TiZr2GeO8 (I-42m) | ML-r2SCAN | predicted electronic band gap 3.43 eV